Learned estimates of DFT results for real and hypothetical materials.

BiAgPdS3 (P212121, no. 19) / ML-DFT-r2SCAN / ΔH_f (incl. SOC): -0.30 eV/atom
VTiB4 (Immm, no. 71) / ML-DFT-r2SCAN / ΔH_f (incl. SOC): -0.93 eV/atom
Ir5Sn7 (C2, no. 5) / ML-DFT-r2SCAN / ΔH_f (incl. SOC): -0.22 eV/atom
PaOF2 (Pbam, no. 55) / ML-DFT-r2SCAN / ΔH_f (incl. SOC): -3.77 eV/atom